# Machine-learning estimates for known or invented materials

BaSrAg2Se3 in R-3m, Ag on Se's site by ML-HSE06 (remark: further charges may be stable) -> (+1/0) defect level above the top of the valence band 1.4 eV
Tm2Te4O11 in C2/c, monoclinic by ML-HSE06 -> high-frequency relative permittivity 4.2
V4SiC2 in Cmcm, (110) surface by ML-r2SCAN -> surface energy γ 2.7 J m⁻²
TaAsPCl13 in Cmc21, orthorhombic by ML-r2SCAN+rVV10 -> me* 7 m0
Cd5SeTe4 in Aea2, orthorhombic by ML-r2SCAN and r2SCAN+rVV10 -> total (electronic + ionic) dielectric constant 10
Rh(001)/BaWO4(101) by ML-r2SCAN+rVV10 with HSE06 band edges -> Schottky barrier height for electrons 2.5 eV
lanthanum iron tin sulfide (La6FeSn2S14) in I213, cubic, (111) slab by ML-r2SCAN -> valence band maximum below the vacuum level 4.7 eV
Ta4Nb3V2Sb6As3 in P1 by ML-r2SCAN -> predicted bandgap 0.0 eV
Ga2SiSe3 in P31, trigonal by ML-HSE06 -> predicted bandgap 1.8 eV
Ba0.5Sr0.5Sn0.5Ti0.5O3/PbZr0.5Hf0.5O3 heterostructure on a (001) GdScO3 substrate by an ML model of a dielectric-dependent hybrid+SOC (remark: this method failed a lab check) -> CBM of PbZr0.5Hf0.5O3 relative to Ba0.5Sr0.5Sn0.5Ti0.5O3 -0.8 eV
BaGd2PdO5 in P4/mbm by ML-r2SCAN -> me* 4 m0
single-layer PbI2/Pb(111) by ML-r2SCAN+rVV10 -> unrelaxed separation energy per unit area 0.3 J m⁻²